According to ML-r2SCAN+rVV10, the (101) facet of potassium strontium chloride (KSrCl₃) [Pnma, #62] (from the bulk band edges) has an IP of 7.40 eV.

According to ML-r2SCAN+rVV10, InIBr₄ [C2/c, #15] has a predicted energy gap of 2.12 eV.

According to ML-r2SCAN with HSE06's shift, Sn₁₂Te₆₆Zn₂₂ glass (remark: a learned potential made the glass; this method failed a lab check) has a predicted Tauc bandgap Eg of 0.59 eV.

At the ML-r²SCAN level, Cr3Ni2Si [Fd-3m] shows a plasma energy ħω_p of 1.45 eV.

At the ML-r2SCAN+rVV10 level, Zr(0001) on PtSi(011) (MnP structure) (remark: this method failed a lab check) shows a W_sep of 3.84 J/m².

According to ML-r2SCAN+rVV10 with HSE06 band edges, a vacancy on the Ba sublattice in Ba-Ca-Bi compound BaCa₂Bi₂ [P3̄m1, #164] (remark: further charges may be stable) has a transition level ε(0/-) measured from the VBM of 0.09 eV.

At the ML-r2SCAN+rVV10 level, Co(0001) on top of CoSi(001) (remark: this method failed a lab check) shows a W_sep of 3.87 J/m².

According to ML-r²SCAN, the Be₃ScPSe₃ (120) surface [Pmc2₁, #26] has a surface energy σ of 0.54 J/m².

At the ML-r2SCAN+rVV10 level, Li2Ba2SbP [P-6m2] shows a me* of 0.48 m₀.

According to ML-r²SCAN, magnesium hafnium boride (Mg₂HfB₆) [R3̄m, #166] has a plasma energy ħω_p of 4.65 eV.

According to ML-r²SCAN, SiBLaAlOxNy glass (Si:B:La:Al = 52:31:11:6, O:N = 78:22) (remark: a learned potential made the glass) has a static relative permittivity εr of 6.88.

According to ML-r²SCAN, Y₂WMoSi₂C [Cm, #8] has a resistivity ρ at 300 K of 55 micro-ohm cm.

According to ML-r2SCAN+rVV10, LiIn₃As₂S₂ [P4̄m2, #115] has a hole effective mass of 0.54 m₀.

At the ML-r2SCAN+rVV10 level, titanium telluride (TiTe₅) [P3̄, #147] shows a modulus of rigidity (G) of 15.7 GPa.

According to ML-r2SCAN+rVV10, the (101) surface of Ca4TeO3 [Pmn21] has a surface energy σ of 0.77 J/m².

At the ML-r2SCAN+rVV10 with HSE06 band edges level, a tetragonal LuVO₄(100)/hexagonal MoTe₂(0001) stack shows a hole barrier from the film into the substrate of -3.45 eV.

According to ML-r2SCAN+rVV10 with HSE06 band edges, orthorhombic Ir₃Si₄(100) deposited on cubic PbTe(100) (remark: this method failed a lab check) has an n-SBH of -0.21 eV.

According to ML-GGA-PBEsol, the Ir-Pd-Pt compound Ir₈Pd₇Pt [P6₃/mmc, #194] has a bulk modulus of 292 GPa.

According to ML-r²SCAN, a neutral vacancy on the Au sublattice in rhodium gold silicide (Rh₃AuSi₆) [R3̄m, #166] (under gold-rich conditions) has a defect formation enthalpy ΔHf of 0.99 eV.

According to an ML model of an optimally tuned hybrid with spin-orbit coupling, yttrium protactinium telluride (Y₂Pa₂Te₇) [C2/m, #12] has a predicted energy gap of 1.06 eV.

At the ML model of a learned potential level, Zr₀.₃₄La₀.₃₃Si₀.₃₃O₁.₈₃₅ glass shows a density (d) of 4.82 g/cm3.

At the ML-r2SCAN+rVV10 with HSE06 band edges level, F-43m ZnS(100) on Fddd Sc2S3(001) shows a hole barrier from the film into the substrate of 0.00 eV.

According to an ML model of the study of adsorption in HSE06+D4 (starting from r2SCAN's structures), the ordered RbIrCaGe₀.₇₅Si₀.₂₅As (001) surface [P4mm, #99] has a HSE06+D4 adsorption energy of hydrogen of -0.03 eV.

According to ML-r²SCAN, a Nb₆C₅/α-Ga₂O₃(0001) Schottky junction has an interfacial energy σ of -0.34 J/m².

At the ML model of a calculation of effective masses (r2SCAN on HSE06's structure, without spin-orbit coupling) level, barium calcium zirconium oxide (BaCaZrO₄) [Cmcm, #63] shows a ⟨mh*⟩ of 2.16 m₀.

According to ML-r²SCAN, a dilute Al solute in Nb [Im-3m] has a heat of solution with respect to the pure elemental solute of -0.75 eV.

According to ML-r2SCAN+rVV10 with HSE06 band edges, HfSiS/1L-WSSe (S side down) (remark: this method failed a lab check) has an n-SBH of 0.79 eV.

At the ML-r²SCAN level, the ordered SrSe₀.₇₅S₀.₂₅ (112̄0) surface [R3m, #160] shows an IP of 4.81 eV.

At the ML-r²SCAN level, a Co₂Si/Ga₂AsSb(001) Schottky junction shows an interfacial energy σ of 1.45 J/m².

According to ML-r²SCAN, K₂Ca₃MgIn₄C₄O₁₉ [R32, #155] has a hole effective mass of 7.5 m₀.

At the ML-r2SCAN+rVV10 with HSE06 band edges level, Al(001) on top of CaMoO₄(112) shows an n-SBH of 0.45 eV.

At the ML-r2SCAN+rVV10 level, Zn(0001) on top of Ta₂O₅(100) (remark: this method failed a lab check) shows a W_sep of 0.50 J/m².